Estimated by a model fitted to DFT

The Be_C-O_i complex in 4H-SiC in P63mc was studied in surrogate HSE06, where its binding energy (positive if they attract) (Be_C(+1) + O_i(0) → Be_C–O_i(+1)) equals 2.95 eV.
Within ML-HSE06, Mo occupying one In site in the first coordination shell of the Ca-on-In substitution in bixbyite In2O3 is found to have an energy released by the reaction Ca_In(-1) + Mo_In(+3) → Ca_In–Mo_In(+2) of 1.37 eV.
Within ML-predicted HSE06, substitutional La on the Hf site and substitutional Lu on the Hf site on neighbouring sites in ferroelectric orthorhombic HfO2 is found to have a fixed-charge binding energy for La_Hf(+1) + Lu_Hf(+1) → La_Hf–Lu_Hf(+2) of 0.77 eV.
An extra, interstitial Ni atom beside a vacancy on the O site in θ-Al2O3 was studied in ML-estimated HSE06, where its energy released by the reaction v_O(0) + Ni_i(+1) → v_O–Ni_i(+1) equals 1.14 eV.
Within surrogate HSE06, the Ga_In-H_i pair in zinc-blende InP is found to have a binding energy (positive if they attract) (between neutral defects) of 0.24 eV.
A complex of Li on the Al sublattice and the Co_i defect at nearest-neighbour separation in wurtzite AlN was studied in estimated HSE06, where its equilibrium binding energy at the valence band's top equals 1.82 eV.
A complex of substitutional W on the Hf site and a vacant Hf site at nearest-neighbour separation in HfZrO4 in Pc (an ordered alloy) was studied in ML-predicted HSE06, where its binding energy (Fermi level at mid-gap) equals 1.86 eV.
Within estimated HSE06, Y at a site normally held by Ga directly beside a single Sc atom replacing Ga in wurtzite GaN is found to have a fixed-charge binding energy for Sc_Ga(0) + Y_Ga(0) → Sc_Ga–Y_Ga(0) of 0 eV.
Within estimated HSE06, the 1NN complex of a single B vacancy with one Co atom in an interstitial position in bulk hexagonal BN is found to have a fixed-charge binding energy for v_B(0) + Co_i(+1) → v_B–Co_i(+1) of 4.5 eV.
Within ML-HSE06, nitrogen on the silicon site next to an extra, interstitial silicon atom in silicon is found to have a binding energy of the -1 complex of 3.81 eV.
The Mn_Si-Y_Hf pair in hafnon, HfSiO4 was studied in estimated HSE06, where its binding energy of the +2 complex equals 1.05 eV.